Note: every value here is a machine-learned estimate of the named method's result; none was calculated or measured. Some random noise has been added.

Within ML-estimated r2SCAN, the best-site segregation energy for one Sn atom in place of a host Ge atom at the Ni3Ge/Ge(110) interface (remark: an idealized interface) comes to -0.40 eV.
System: the 1NN complex of a single Ru interstitial with substitutional Zr on the Ge site in SiGe, ordered as zinc blende (the real alloy is random); functional: ML-estimated HSE06; binding energy (separated minus paired, all defects neutral): 2.2 eV.
With the ML-estimated r2SCAN functional, the relaxed work of separation (cost per unit area of detaching the film, with the impurity on the more favourable face) for an overlayer of CuAu(101) on TiSi(210) (FeB structure) with S at 9.6 atoms per nm² at the buried interface (remark: not checked against measurements) works out to 0.4 J/m².
Turning to the Cr/Si(001) heterointerface hosting P substituting for Si (remark: an idealized interface), the ML-estimated r2SCAN energy of segregation (dopant at the optimal interface site minus dopant in the semiconductor) amounts to -0.72 eV.
Q: What is the ML-estimated r2SCAN segregation energy per atom (most stable interface position minus a position inside the semiconductor) for Be occupying one Si site at the interface of Si(001) with an overlayer of VRh (remark: an idealized interface)? A: -2.2 eV.
Question: For an extra Co atom between lattice sites where Bi meets Ge(001) (remark: an idealized interface), what is the interface segregation energy (lowest-energy interface site minus semiconductor bulk site) in ML-estimated r2SCAN? Answer: -0.66 eV.
The table lists the ML-estimated HSE06 sequential binding energy (energy with which the preformed neutral cluster holds one further neutral interstitial) for a vacancy whose nearest neighbours include two In in Si with an interstitial Ni atom attached as 1.77 eV.
